A fitted model's guesses for materials that may not exist (not first-principles results).

[ML-r2SCAN meta-GGA] Ag2TeMoAsPO12 in P21/c: hole effective mass = 9 m_e
[ML-r2SCAN meta-GGA] lanthanum iron germanide La2FeGe4 in Ibam, no. 72: direction-averaged coefficient of linear thermal expansion (CLTE) at 300 K = 14 ×10⁻⁶ K⁻¹
[ML-r2SCAN and r2SCAN+rVV10] calcium cadmium beryllium telluride CaCdBe2Te4 in I-42m, no. 121: static dielectric constant = 10
[ML-r2SCAN+U] chromium cobalt oxide Cr2CoO4 in I41/amd, no. 141, temp. 300 K: lattice thermal conductivity without isotope scattering = 39 W/(m K)
[ML-r2SCAN+rVV10] PBr5 (phosphorus pentabromide) in Pmmn, no. 59: conduction-band effective mass = 1.0 m_e
[ML-r2SCAN with HSE06 band edges] PdH/Ge(111) (remark: this method failed a lab check): electron barrier height = 0.6 eV
[ML-r2SCAN+rVV10] BiMg2HgAl5Te9 in P1, no. 1: predicted energy band gap = 1.8 eV
[ML-r2SCAN meta-GGA] ordered Cd0.8Zn0.2Te(11-20) surface in R3m, no. 160: E_vac − E_VBM = 5.5 eV
[ML-HSE06 hybrid DFT] HgCdSeS in R3m, Sm on Hg's site (remark: further charges may be stable; 4f levels left out): (+1/0) donor level above the valence band = 0.7 eV
[ML-r2SCAN meta-GGA] Ca2MgTa6SbN9 in P212121, no. 19: modulus of rigidity (G) = 153 GPa
[ML-r2SCAN meta-GGA] barium titanium oxide Ba3Ti2O6 in I4/mmm, no. 139: formation enthalpy = -3.1 eV per atom
[ML-r2SCAN+rVV10] Ca2TiS4 in Pbam (remark: without LO-TO splitting): highest phonon wavenumber at q = 0 (without LO–TO splitting) = 354 cm⁻¹
[ML-r2SCAN meta-GGA] NbIr on 3C-SiC(110): interface energy = 2.0 J/m^2
[ML-r2SCAN with HSE06 band edges] Sc3Si5/H-terminated diamond(111) (remark: this method failed a lab check): electron barrier height = 4.7 eV
[ML-r2SCAN+U and HSE06] SnV3O9 in Cc: static dielectric constant = 10
[ML-r2SCAN meta-GGA] HfSi/diamond(100): interface energy = 3.6 J/m^2
[ML-r2SCAN with HSE06 band edges] RhPb on AlP(001) (remark: this method failed a lab check): electron barrier height = 0.8 eV
[ML-HSE06 hybrid DFT] radium cobalt plutonium oxide RaCoPuO5 in C2/c, no. 15: predicted energy band gap = 2.2 eV
[ML-r2SCAN+rVV10] ordered Cs0.5Rb0.5ErO2 in P-6m2, no. 187: bulk modulus = 95 GPa
[ML-HSE06 with spin–orbit coupling] In0.125Ga0.875As/In0.3125Al0.4375Ga0.25As0.3125P0.6875 on Ge(110) (remark: this method failed a lab check): ΔE_v (first layer relative to the second layer) = 0.6 eV
[an ML model of a dielectric-dependent hybrid with spin–orbit coupling] junction between PbHfO3 and PbHf0.75Sn0.25O3 grown on KTaO3(001) (remark: this method failed a lab check): ΔE_v (first layer relative to the second layer) = 0.1 eV
[ML-r2SCANh] Gd31SbO48 in R3: predicted energy band gap = 3.6 eV
[ML-HSE06 on a learned potential's paths] Cs2Ta3IO12 in P4332, no. 212, interstitial iodine (I_i) diffusion, ion charge: 2, path: the easiest: migration barrier = 1.3 eV
[ML-r2SCAN+rVV10] amorphous As23Ge11S66 (remark: a learned potential made the glass): Young's modulus E = 13 GPa